Formula  Theory  Remark  Electron barrier [eV]
AuZn(100) deposited on GaAs(111)B  ML-r2SCAN+rVV10 with HSE06 band edges  this method failed a lab check  0.89